# Surrogate-model predictions for real and hypothetical materials (not first-principles results)

two-layer CoSnSe4 / ML-r²SCAN+rVV10 (remark: this method failed a lab check) / reversible work of separation per unit interface area: 0.42 J m⁻²
Ag4ZnMgI8 [I-4, no. 82] / ML-r²SCAN and r²SCAN+rVV10 / static dielectric constant ε0: 6.3
MoNi4/GaN(0001) metal-semiconductor junction / ML-r²SCAN with HSE06 band edges (remark: this method failed a lab check) / electron barrier height: 1.2 eV
yttrium hafnate(010) surface [C2/m, no. 12], from the bulk band edges / ML-HSE06 / IP: 6.5 eV
Si0.59Al0.37Y0.04O0.72N0.72 glass / ML-r²SCAN+rVV10 (remark: a learned potential made the glass) / E: 174 GPa
Co2AuAl3 [P4/mmm], neutral Au vacancy, Au-rich / ML-r2SCAN / formation enthalpy: 0.4 eV
Co3Hf deposited on SiO2 / ML-r2SCAN (remark: a learned potential made the glass; this method failed a lab check) / EWF: 4.0 eV
germanium disulfide [I4_1/acd, no. 142], Al_Ge center / ML-HSE06 (remark: further charges may be stable) / ε(-/0) − Ev: 0.7 eV
In2NbGd4O9 [P312, no. 149] / ML-r2SCAN (remark: without LO-TO splitting) / highest-frequency Γ mode without LO–TO splitting: 650 cm⁻¹
Ga2O3(0001) (corundum structure)/TiAl(101) interface / ML-r²SCAN+rVV10 with HSE06 band edges / electron barrier height: 0.6 eV
BiOBr monolayer supported on 1T-TaSe2 / ML-r²SCAN+rVV10 with HSE06 band edges (remark: this method failed a lab check) / electron barrier height: 0.2 eV
In2CuRh5 [P4/mmm, no. 123] / ML-r2SCAN / intrinsic resistivity at 300 K: 24 μΩ cm
rubidium strontium phosphate [Pnma, no. 62] / ML-r2SCAN / bulk elastic modulus: 65 GPa
monolayer WSSe (Se side down) on Cu(110) / ML-r²SCAN+rVV10 with HSE06 band edges (remark: this method failed a lab check) / electron barrier height: 0.8 eV
Ce2Si2Ge6Mo5Pd10 [Pnma, no. 62] / ML-r2SCAN / estimated energy gap: 0.0 eV
BiIn7Te12 [C2/m], interstitial Bi / ML-r²SCAN+rVV10 with HSE06 band edges (remark: further charges may be stable) / ε(0/+) − Ev: 0.8 eV
ZnP2(001) on a Sr3V2O8(0001) substrate / ML-r²SCAN+rVV10 with HSE06 band edges / valence band offset Ev(ZnP2) − Ev(Sr3V2O8): 2.6 eV
amorphous Si83B17 oxynitride with 10% N / ML-r²SCAN+rVV10 (remark: a learned potential made the glass) / density ρ: 2.2 g/cm^3
TiAl(101) on HfO2(001) (baddeleyite structure) / ML-r²SCAN+rVV10 with HSE06 band edges / electron barrier height: 1.3 eV
tin [I4/mmm, no. 139], V_Sn migration, path: the easiest / ML-r²SCAN on a learned potential's paths / migration energy ΔEm: 0.1 eV
InEr3S6 [Fdd2, no. 43] / ML-r²SCAN+rVV10 / ΔEf: -2.0 eV/atom
Bi3Mg9Li2Na4Sb3Te3 [P-1, no. 2] / ML-r²SCAN+rVV10 / rigidity modulus: 19 GPa
NbSi3 deposited on Al2O3 / ML-r2SCAN (remark: a learned potential made the glass) / unrelaxed W_sep: 1.3 J m⁻²
N solute in hcp Co at 750 K / ML-r2SCAN / ΔG_seg at grain boundaries: -0.5 eV